Rough figures, taken from calculations and perturbed at random

approximate HSE06 hybrid DFT predicts that a defect pair of silicon-site gallium and silicon-site vanadium in 4H-SiC has a binding energy of the complex (Ga(Si)^-1 + vanadium(Si)^-1 → (Ga(Si)-vanadium(Si))^-2, positive means attraction) of -0.57 eV.
approximate HSE06 hybrid DFT predicts that the Sc(Hf)-Zr(Hf) associate in monoclinic HfO2 has a trap level E_t − E_v (+1/0) of 0.03 eV.